Estimates for ideal, clean interfaces

When the ZrS(001)/PaIr₃(100) interface is calculated with estimated r²SCAN+rVV10, the ideal work of separation (W_sep) is 2.39 J m⁻².

We ran estimated r²SCAN+rVV10 on the VB₂(101̄2)/SrHBr(001) interface (remark: this method failed a lab check: work of separation) and found that its ideal work of separation (W_sep) is 0.57 J m⁻².

When the hexagonal C(0001)/Ni₃Sn₄(001) interface is calculated with estimated r²SCAN+rVV10, the ideal work of separation (W_sep) is 0.39 J m⁻².

When the interface between Ir(111) and Al-terminated Ti₂AlN(0001) is calculated with estimated r²SCAN+rVV10 (remark: this method has passed no lab check, and failed one on pairs that react), the separation work is 4.81 J m⁻².